Within ML-r²SCAN, BaNd₂Mo₄O₁₆ in C2/c, No. 15 is found to have a hole effective mass m_h* of 6.5 m_e.
Within ML-r2SCAN+rVV10, ordered Cs₀.₅Rb₀.₃₇₅K₀.₁₂₅Br in R3̄m, No. 166 is found to have a hole effective mass m_h* of 3.9 m_e.
Within ML-r²SCAN, ordered Ba₀.₅Sr₀.₅RuO₄ in R3̄, No. 148 is found to have a hole effective mass m_h* of 17.0 m_e.
Within ML-r2SCAN+U, K2Ni(CrO4)2·6H2O in P21/c is found to have a hole effective mass m_h* of 10.0 m_e.
Within ML-r2SCAN+U, Mg15Mn3Nb7W7O46 in P21 is found to have a hole effective mass m_h* of 15.3 m_e.
CoFeGaO4 in P4122 was studied in ML-r2SCAN+U, where its hole effective mass m_h* equals 3.7 m_e.
BaSrCrRuO₆ in P3m1, No. 156 was studied in ML-r²SCAN, where its hole effective mass m_h* equals 4.0 m_e.
Within ML-r2SCAN+rVV10, Hg(HCl)₂(PCl₆)₂ in P1̄, No. 2 is found to have a hole effective mass m_h* of 7.2 m_e.
Within ML-r²SCAN, LuBiO₃ in R3̄c, No. 167 is found to have a hole effective mass m_h* of 1.86 m_e.
Within ML-r2SCAN+U+rVV10, KSnScCl6 in P312 is found to have a hole effective mass m_h* of 6.7 m_e.
Rb₄CrSnO₆ in C2, No. 5 was studied in ML-r2SCAN+U, where its hole effective mass m_h* equals 9.6 m_e.
Within ML-r2SCAN+rVV10, Na4BaCl6 in Cmcm is found to have a hole effective mass m_h* of 3.15 m_e.
Within ML-r2SCAN+rVV10, P15H14O5Mg in P-1 is found to have a hole effective mass m_h* of 5.0 m_e.
ZnH₆N₂Cl₂ in Ima2, No. 46 was studied in ML-r2SCAN+rVV10, where its hole effective mass m_h* equals 2.55 m_e.
ordered MgTe₀.₅S₀.₅ in I4̄2d, No. 122 was studied in ML-r2SCAN+rVV10, where its hole effective mass m_h* equals 1.32 m_e.
YTlGaSeCl₁₃ in Fmm2, No. 42 was studied in ML-r2SCAN+rVV10, where its hole effective mass m_h* equals 6.0 m_e.
Rb2PaNbO6 in P4mm was studied in ML-r²SCAN, where its hole effective mass m_h* equals 1.87 m_e.
Within ML-r2SCAN+U, KFeHBSb₂O₉ in R3̄m, No. 166 is found to have a hole effective mass m_h* of 4.1 m_e.
Within ML-r²SCAN, AgScF₄ in P2₁/c, No. 14 is found to have a hole effective mass m_h* of 7.0 m_e.
Within ML-r2SCAN+rVV10, H₃₂Au₁₅C₉N₃ in I4̄3m, No. 217 is found to have a hole effective mass m_h* of 0.53 m_e.
RbLaCdS3 in P1 was studied in ML-r2SCAN+rVV10, where its hole effective mass m_h* equals 2.33 m_e.
Within ML-r2SCAN+rVV10, Ba₂AlBiTe₅ in Pnma, No. 62 is found to have a hole effective mass m_h* of 1.19 m_e.
Within ML-r2SCAN, averaged at 300 K, over all directions, Ca₂Lu₆Ge₇O₂₅ in P1̄, No. 2 is found to have an average hole effective mass of 10.2 m_e.
C₁₀H₁₈TaN₂O₈ in P2₁/c, No. 14 was studied in ML-r2SCAN+rVV10, where its hole effective mass m_h* equals 12.9 m_e.
Within ML-r²SCAN, Na₅TlSn₃ in P2₁/c, No. 14 is found to have a hole effective mass m_h* of 0.52 m_e.
Within ML-r2SCAN+rVV10, CsZnBr₃ in C2/c, No. 15 is found to have a hole effective mass m_h* of 2.42 m_e.
CsRhP₂O₂Se₅ in P1, No. 1 was studied in ML-r2SCAN+rVV10, where its hole effective mass m_h* equals 1.84 m_e.
C11H10O3N2S in Cm was studied in ML-r2SCAN+rVV10, where its hole effective mass m_h* equals 7.9 m_e.
MnCr₇Cu₄S₁₂Br₄ in I4̄2d, No. 122 was studied in ML-r2SCAN+rVV10, where its hole effective mass m_h* equals 3.5 m_e.
Within ML-r2SCAN+U+rVV10, CdCl₂ in R3̄m, No. 166 is found to have a hole effective mass m_h* of 2.38 m_e.
Within ML-r²SCAN, KRb3ReO4 in C2/m is found to have a hole effective mass m_h* of 19.1 m_e.
Ba2ScPaO6 in Fm-3m was studied in ML-r²SCAN, where its hole effective mass m_h* equals 1.47 m_e.